# A fitted model's guesses for real and hypothetical materials (not calculations)

Formula; Symmetry; Case; Method; γ_surf [J/m^2]
YSe; P-62c; (0001) surface; ML-r2SCAN+rVV10; 1.1
Sc3Al2Fe15Si; I4/mmm; (116) surface; ML-r2SCAN; 2.1
ZrTi16FeCo2Rh2(201); P4/nmm; -; ML-r2SCAN; 2.1
Na4ZnOSe2; P21/c; (11-1) surface; ML-r2SCAN; 0.4
AgIrTeO6(10-11); P-31c; -; ML-r2SCAN; 0.7
gadolinium aluminum titanium oxide Gd5Al3Ti3O18; C2/m; (001) surface plane; ML-r2SCAN; 1.4
LaY6MgCrGe4(0001); P3; -; ML-PBEsol; 1.1
Ag2CdGeSe4(102); I-4; -; ML-r2SCAN; 0.3
Hg2ZnTeS2(010); Cmc21; -; ML-r2SCAN+rVV10; 0.3
aluminium monotelluride(130); I-4; -; ML-r2SCAN+rVV10; 0.5
strontium iron bismuth oxide Sr2FeBi3O8; P21; (011) surface plane; ML-r2SCAN; 0.6
strontium calcium zinc arsenide SrCaZn2As3; C2/m; (201) surface plane; ML-r2SCAN; 0.6
potassium magnesium indium oxide KMg2InO4; P2/m; (11-1) surface plane; ML-r2SCAN; 0.7
Ca2Ac9Ge4N5(001); Amm2; -; ML-r2SCAN+rVV10; 0.7
Zr2MoZn intermetallic; P4/mmm; (110) surface plane; ML-PBEsol; 1.9
YRhZn intermetallic; P-62m; (20-21) surface plane; ML-r2SCAN; 1.3
Ba8V2SAs8(112); P-1; -; ML-r2SCAN+rVV10; 0.6
rubidium zinc scandium telluride RbZnScTe3; Cmcm; (130) surface plane; ML-r2SCAN+rVV10; 0.4
NbRh2Cu intermetallic; P4/mmm; (113) surface plane; ML-r2SCAN; 2.4
Zn5Ge2Pb3O15(001); P4mm; -; ML-r2SCAN; 0.8
MnFeHfN3; R3m; (01-15) surface; ML-r2SCAN; 1.6
Bi14TeO24; P1; (001) surface; ML-r2SCAN; 0.4
Fe3Pd8 intermetallic; C2/m; (201) surface plane; ML-r2SCAN; 1.8
Hf3Al2C; P4132; (211) surface; ML-r2SCAN; 2.1